Properties predicted by machine learning for real and hypothetical materials:

Ba6LiPuNpN9 (space group P1) by ML-r2SCAN meta-GGA -> estimated band gap 0.60 eV
rhombohedral Br2 Se1 Sn2 (space group #166) by ML-r2SCAN+rVV10 -> estimated band gap 0.91 eV
K2PbOSe (space group P-1), (01-1) surface by ML-r2SCAN meta-GGA -> surface energy σ 0.19 J/m2
orthorhombic Mo1 P1 Sn1 (space group #62) by ML-r2SCAN meta-GGA -> intrinsic resistivity at 300 K 61 μΩ cm
orthorhombic Mn1 Pr2 Pt2(151) surface (space group #64) by ML-r2SCAN meta-GGA -> vacuum work function 3.13 eV
cubic Al1 Au1 Sc2(311) surface (space group #225) by ML-r2SCAN meta-GGA -> vacuum work function 3.47 eV
tetragonal Ga9 Mg1 Sc2 (space group #123) by ML-r2SCAN meta-GGA -> plasma energy 6.33 eV
tetragonal silica (space group #122), Se_{i} defect, in the growth that favours it most by ML-r2SCAN with HSE06 band edges (remark: further charges may be stable) -> formation energy for E_F in the middle of the band gap 4.19 eV